Estimates for ideal, clean interfaces

Crystal, Theory, Ideal work of separation [J m⁻²]
fcc Pt (111)/orthorhombic Pt3Ge2 (001), estimated r2SCAN+rVV10, 2.8